Machine-learning estimates, not calculations

1. alpha-quartz SiO2 (P3221), Cd occupying one Si site and a single Ge atom replacing Si side by side: estimated HSE06 (remark: shallow levels aren't counted) -1/-2 thermodynamic level below the CBM 4.83 eV